# Approximate values from a learned model for real and hypothetical materials (not first-principles results)

Task: estimate the ML-r2SCAN+rVV10 result for CdBrCl₂ in P-1, triclinic.
Answer: hole effective mass m_p* 2.93 m0

Task: estimate the ML-r2SCAN+rVV10 result for ScPtSb(110) on top of SnO₂(100) (remark: this method failed a lab check).
Answer: ideal work of separation (W_sep) 1.93 J m⁻²

Q: What does ML-r2SCAN+rVV10 give for C₉H₁₉BrN₂O₂S₂Si in Pc, monoclinic?
A: The m_e* is 8.1 m0.

Q: What does ML-r2SCAN+rVV10 give for 2L-Nb₃SiO₆ (remark: this method failed a lab check)?
A: The work of adhesion (W_ad) is 0.368 J m⁻².

Task: estimate the ML-r2SCAN+D3 result for melt-quenched amorphous Al–Te–Se (14 at.% Al, 72 at.% Te and 14 at.% Se) (remark: a learned potential made the glass).
Answer: estimated E_g excluding tail states 0.99 eV

Q: What does ML-r2SCAN+rVV10 give for a neutral S vacancy (V_S) in Zn₄S₃Se in P-43m, cubic (S-rich regime)?
A: The defect formation energy is 4.04 eV.

Task: estimate the ML-r2SCAN+rVV10 result for Si as a dilute alloying solute in platinum in R-3m, rhombohedral.
Answer: solution energy E_sol (elemental solute reference) -1.60 eV

Task: estimate the ML-r2SCAN+U result for LaMo₂O₆ in P2₁, monoclinic.
Answer: hole effective mass m_p* 6.8 m0

Q: What does ML-r2SCAN+rVV10 give for SnZrSe₃ in P-3m1, trigonal?
A: The compression modulus is 33.3 GPa.

Q: What does ML-r2SCAN and r2SCAN+rVV10 give for NdBr₂Cl in Pm, monoclinic?
A: The high-frequency dielectric constant is 4.01.

Q: What does ML-DFT (r2SCAN) give for amorphous B64H15Si14C7 at 2.515 g/cm³ (remark: a learned potential made the glass)?
A: The static dielectric constant is 17.5.

Q: What does ML-HSE06+SOC give for MgS₁₋ₓSeₓ (x = 0.5)/Hg₀.₂₅Zn₀.₃₇₅Mg₀.₃₇₅S, pseudomorphic on GaAs₀.₅Sb₀.₅(001) (remark: this method failed a lab check)?
A: The conduction band offset E_c(second layer) − E_c(first layer) is -1.00 eV.

Task: estimate the ML-r2SCAN and r2SCAN+rVV10 result for Cs₃In₂Bi₃Cl₁₈ in F-43m, cubic.
Answer: high-frequency dielectric constant 3.23

Task: estimate the ML-DFT (r2SCAN) result for melt-quenched amorphous titanium magnesium lanthanum germanium oxide (Mg/(Ti+Mg+La+Ge) = 0.21, La/(Ti+Mg+La+Ge) = 0.14, Ge/(Ti+Mg+La+Ge) = 0.03) (remark: a learned potential made the glass).
Answer: ΔE_form -2.98 eV per atom

Task: estimate the ML-r2SCAN+rVV10 result for Ba₂ZnSbAs in P-3, trigonal.
Answer: compression modulus 33.7 GPa

Task: estimate the ML-HSE06+SOC result for InP/Hg₀.₂₅Cd₀.₇₅S₀.₄₃₇₅Se₀.₅₆₂₅, pseudomorphic on InAs(110) (remark: this method failed a lab check).
Answer: valence band offset E_v(first layer) − E_v(second layer) 0.44 eV

Q: What does ML-DFT (r2SCAN) give for CrCuP in Pnma, orthorhombic?
A: The shear elastic modulus is 63 GPa.

Task: estimate the ML-DFT (r2SCAN) result for HfAuBi in P-6m2, hexagonal.
Answer: ρ(300 K) 77 μΩ-cm

Task: estimate the ML-r2SCAN+rVV10 result for C6H8FeTi4O3 in P1.
Answer: m_e* 7.6 m0

Task: estimate the ML-r2SCAN+rVV10 with HSE06 band edges result for the VFeSb(110)/CdO(100) interface.
Answer: valence band offset E_v(film) − E_v(substrate) 1.50 eV

Task: estimate the ML-r2SCAN+rVV10 with HSE06 band edges result for Co(0001) on SrF2(111) (fluorite structure).
Answer: φ_Bn 3.45 eV

Q: What does ML-DFT (r2SCAN) give for K₃Ta₃O₆(GaO₃)₂ in P-1, triclinic (remark: without LO-TO splitting)?
A: The highest Γ-point phonon frequency is 943 cm-1.

Q: What does ML-r2SCAN with HSE06 band edges give for TiCr₂ on a GaSb(001) substrate (remark: this method failed a lab check)?
A: The φ_Bn is 0.44 eV.

Task: estimate the ML-DFT (r2SCAN) result for Na₂AuSb in Cmcm, orthorhombic (temperature: 300).
Answer: lattice contribution to the thermal conductivity at 300 K (directional average, single isotope per element, r2SCAN + BTE) 0.89 W m-1 K-1

Q: What does ML-r2SCAN+rVV10 give for melt-quenched amorphous silicon tin oxide (Si₀.₅₉Sn₀.₄₁O₂) (remark: a learned potential made the glass)?
A: The modulus of elasticity in tension is 73 GPa.

Task: estimate the ML-DFT (r2SCAN) result for the (104) surface of Ba₂SrCaPd in P4/mmm, tetragonal.
Answer: surface formation energy 0.41 J m⁻²

Q: What does ML-DFT (r2SCAN) give for Th₁₂Mg₄Cu₂₁Ni₂₁ in R3m, rhombohedral?
A: The shear elastic modulus is 41.5 GPa.

Task: estimate the ML-r2SCAN+rVV10 result for Y₈VB₇Pd₂₄ in Pm-3m, cubic.
Answer: compression modulus 162 GPa

Task: estimate the ML-r2SCAN+rVV10 result for the (001) surface of CrV₂O₇ in P2₁, monoclinic.
Answer: E_vac − E_VBM 8.02 eV

Task: estimate the ML-HSE06+SOC result for In₀.₅₆₂₅Al₀.₀₆₂₅Ga₀.₃₇₅As/AlₓGa₁₋ₓAs (x = 0.3125), pseudomorphic on GaAs(001) (remark: this method failed a lab check).
Answer: conduction band offset E_c(second layer) − E_c(first layer) 0.61 eV

Q: What does ML-HSE06+SOC give for In0.9375Al0.0625As0.9375Sb0.0625/Al0.8125Ga0.1875As0.3125Sb0.6875 on GaSb(001) (remark: this method failed a lab check)?
A: The conduction band offset E_c(second layer) − E_c(first layer) is 1.15 eV.

Task: estimate the ML-HSE06+SOC result for Hg₀.₁₈₇₅Cd₀.₈₁₂₅S₀.₈₇₅Se₀.₁₂₅/HgₓZn₁₋ₓSe (x = 0.5), pseudomorphic on InP(001) (remark: this method failed a lab check).
Answer: valence band offset E_v(first layer) − E_v(second layer) -0.58 eV